Estimates for ideal, clean interfaces

crystal & theory & remark & work of separation [J/m²] \\
\hline
film of tetragonal TaMoN(001) on hexagonal Pd$_{2}$Ge(10$\bar{1}$0) & ML-predicted r²SCAN+rVV10 & - & 2.09 \\
I41/amd Zr9S2(001) on Fm-3m ZrN(100) & ML-predicted r²SCAN+rVV10 & - & 2.86 \\
film of orthorhombic W$_{2}$C(101) on tetragonal Ni$_{2}$B(110) & ML-predicted r²SCAN+rVV10 & - & 4.89 \\
film of B2 VTc(110) on hexagonal Cd(10$\bar{1}$0) & ML-predicted r²SCAN+rVV10 & - & 2.82 \\
film of C40 TaGe$_{2}$(10$\bar{1}$1) on monoclinic TiO(20$\bar{1}$) & ML-predicted r²SCAN+rVV10 & - & 2.25 \\
film of orthorhombic Ta$_{5}$B$_{6}$(010) on hexagonal Pd$_{2}$Ge(10$\bar{1}$0) & ML-predicted r²SCAN+rVV10 & - & 3.97 \\
film of tetragonal WB(001) on tetragonal CdSnAs$_{2}$(100) & ML-predicted r²SCAN+rVV10 & this method failed a lab check: work of separation & 1.65 \\
TiN(001) on O-ended PtCoO2(0001) (delafossite structure) & ML-predicted r²SCAN+rVV10 & this method has passed no lab check, and failed one on pairs that react & 3.53 \\
film of hexagonal YCu$_{5}$(10$\bar{1}$0) on marcasite-type OsSb$_{2}$(010) & ML-predicted r²SCAN+rVV10 & this method failed a lab check: work of separation & 2.06 \\
film of hexagonal Zr(0001) on orthorhombic Pd$_{3}$S(001) & ML-predicted r²SCAN+rVV10 & - & 4.07 \\
film of orthorhombic BaAg$_{2}$(011) on orthorhombic CaTi$_{2}$O$_{4}$(021) & ML-predicted r²SCAN+rVV10 & - & 1.78 \\
film of hexagonal Ru$_{7}$B$_{3}$(11$\bar{2}$0) on triclinic Te$_{3}$SeO$_{8}$(001) & ML-predicted r²SCAN+rVV10 & this method failed a lab check: work of separation & 1.56 \\
film of tetragonal PdHg(101) on NaCl-type LaBi(100) & ML-predicted r²SCAN+rVV10 & - & 1.34 \\
film of cubic NdB$_{6}$(111) on trigonal NiTe$_{2}$(0001) & ML-predicted r²SCAN+rVV10 & - & 0.73 \\
film of cubic CoAl(100) on delafossite PtCoO$_{2}$(11$\bar{2}$0) & ML-predicted r²SCAN+rVV10 & - & 3.61 \\
film of orthorhombic BaSiO$_{3}$(001) on orthorhombic MgB$_{4}$(001) & ML-predicted r²SCAN+rVV10 & - & 1.41 \\
film of monoclinic Ni$_{3}$Sn$_{4}$(20$\bar{1}$) on fluorite-type PtIn$_{2}$(111) & ML-predicted r²SCAN+rVV10 & - & 1.61 \\
film of tetragonal Ti$_{5}$Te$_{4}$(110) on tetragonal SrMoO$_{4}$(112) & ML-predicted r²SCAN+rVV10 & this method failed a lab check: work of separation & 0.6 \\
film of L12 Ni$_{3}$Si(110) on trigonal Ti$_{6}$O(0001) & ML-predicted r²SCAN+rVV10 & - & 5.4 \\
Fm-3m TiN(100) on P63/m Ti3Se4(10-10) & ML-predicted r²SCAN+rVV10 & - & 1.37 \\
Fm-3m Co(111) on P-3m1 Sm2O2S(0001) & ML-predicted r²SCAN+rVV10 & this method failed a lab check: work of separation & 1.72 \\
film of hexagonal PdTe(0001) on orthorhombic antiperovskite Sr$_{3}$SiO(100) & ML-predicted r²SCAN+rVV10 & this method failed a lab check: work of separation & 2.05 \\
film of orthorhombic Ag$_{3}$Sn(001) on fcc Rh(100) & ML-predicted r²SCAN+rVV10 & - & 3.26 \\
film of hexagonal LiPd(0001) on zircon-type YVO$_{4}$(100) & ML-predicted r²SCAN+rVV10 & this method failed a lab check: work of separation & 1.6 \\